Calculated results with some random noise added

Q: What does approximate DFT-HSE06 give for N on O's site next to interstitial Cu in monoclinic HfO2 (P21/c) (remark: the host may rearrange around N_O–Cu_i(-2))?
A: The E_bind (energy cost of separating the pair) for (N_O–Cuᵢ)²⁻ from N_O⁻ + Cuᵢ⁻ is 0.12 eV.

Q: What does approximate DFT-HSE06 give for a complex of a boron-on-gallium substitution and a zinc-on-gallium substitution in GaAs?
A: The E_bind (energy cost of separating the pair) for E_F = E_v + E_g/2 is -0.18 eV.

Q: What does approximate DFT-HSE06 give for Si on Y's site next to a vacancy of Y in cubic Y2O3 (Ia-3) (remark: the host may rearrange around Si_Y–v_Y(0))?
A: The E_bind (energy cost of separating the pair) for neutral pair from neutral constituents is 5.02 eV.

Q: What does approximate DFT-HSE06 give for a complex of a carbon-on-nitrogen substitution and a carbon-on-nitrogen substitution in AlN?
A: The E_bind (energy cost of separating the pair) for (C_N–C_N)²⁻ from C_N⁻ + C_N⁻ is -0.4 eV.